However they are worded, all statements below give machine-learned estimates of the named method's results, not calculations or measurements. Some random noise has been added.

In this work, the attachment energy (one extra neutral interstitial joining a neutral cluster, positive if bound) for Si containing the O_i defect attached to a monovacancy with two Be substituted in its first shell at the surrogate DFT-HSE06 level is 2.64 eV.
For a system consisting of the C(Y)-Ru(i) complex in cubic Y2O3, the surrogate DFT-HSE06 Eb for neutral defects (positive means attraction) is 4.59 eV.
With exchange and correlation described by surrogate DFT-r2SCAN, the work of separation after relaxation for Mo(110) on tetragonal zirconia-structured HfO₂(101) with oxygen impurities at 1.0e15 cm⁻² between them (remark: not checked against measurements) is 1.3 J m⁻².
With surrogate DFT-HSE06, the binding energy E_b (neutral pair from neutral constituents, positive = bound) for the (Tiᵢ–Feᵢ) defect complex in cuprite (copper(I) oxide) is 2.3 eV.
If you need the relaxed adhesion energy (work per area to split the interface, minimized over which surface keeps the impurity) for Au(001) deposited over phosphorus impurities at 7.6e14 cm⁻² on YF₃(111) (remark: this method failed a lab check: a work of adhesion's change between two substrates), surrogate r2SCAN+rVV10 gives about 0.5 J m⁻².
Question: For a Sr–Pt defect pair (Sr_Si–Ptᵢ) in zincblende SiGe (long-range-ordered alloy), what is the binding energy (positive if they attract) (between neutral defects) in surrogate DFT-HSE06? Answer: 2.24 eV.
This section concerns a dopant-vacancy complex of composition Al4V in diamond cubic Si (Fd-3m), whose total complex binding energy (summed formation energies of the neutral constituents minus that of the neutral cluster) in surrogate DFT-HSE06 is about 4.8 eV.
Note on a dopant-vacancy complex of composition CZn3V in diamond-cubic germanium: total complex binding energy (summed formation energies of the neutral constituents minus that of the neutral cluster) with surrogate DFT-HSE06 is 2.7 eV.
Property: stepwise interstitial binding energy; system: the dopant-decorated vacancy Zn2V in germanium after capturing the Nb_i defect (remark: all defects neutral); surrogate DFT-HSE06 value: 2.67 eV.
The surrogate DFT-HSE06 data give the association energy (neutral pair from neutral constituents, energy cost of separating the pair) for In on Si's site next to Zn on Si's site in diamond cubic Si (Fd-3m) as about 0.75 eV.
In the surrogate DFT-HSE06 description of a complex of substitutional P on the O site and substitutional Te on the O site (PO–TeO) in cassiterite (SnO$_2$), the binding energy (positive if they attract) (between neutral defects) is 1.5 eV.
For reference, the surrogate DFT-HSE06 incremental binding energy (separate cluster and interstitial minus the combined complex, all neutral) for the defect in Si-I made by adding one titanium atom in an interstitial position to the B3V cluster is about 3.81 eV.
The table lists the surrogate DFT-HSE06 trapping energy (energy released when the neutral cluster binds one more neutral interstitial) for Si (elemental silicon) containing the hydrogen interstitial attached to the vacancy-dopant cluster NV as 2.6 eV.
For one palladium atom in an interstitial position sitting between the PtGa₂ film and the Ge(111) surface (remark: an idealized interface), the bulk-to-interface transfer energy (dopant energy at the best interface site minus that in the semiconductor) expected from surrogate DFT-r2SCAN is -2.3 eV.
